Values estimated by a neural network for materials that may not exist (not first-principles results)

We ran ML-r²SCAN on a-Ge9Si (remark: a learned potential made the glass) and found that its ε(0) is 21.5.

We ran ML-RPBE on LaCu4Ge2(2 1 1) (P42/mnm, No. 136) and found that its H adsorption energy (RPBE) is -0.28 eV.

When single-layer molybdenum ditelluride/zinc(10-10) is calculated with ML-r²SCAN+rVV10 with HSE06 band edges (remark: this method failed a lab check), the Schottky barrier height for electrons is 0.61 eV.

We ran ML-r²SCAN+rVV10 on a-B37.9Y5.7O38.3N18 (remark: a learned potential made the glass) and found that its density is 2.63 g/cm3.

When LaCoIn4 (P2/m) is calculated with ML-r²SCAN, the bulk modulus is 64 GPa.

We ran ML-r²SCAN+rVV10 on BL Ag2ICl(H2O) (remark: this method failed a lab check) and found that its reversible work of separation per unit interface area is 0.491 J/m².

When the V3Rh/AlGaSb2(110) contact is calculated with ML-r²SCAN, the γ_int is 0.81 J/m².

We ran ML-r²SCAN and r²SCAN+rVV10 on ZrO3 (Cmcm, No. 63) and found that its high-frequency dielectric constant ε∞ is 4.29.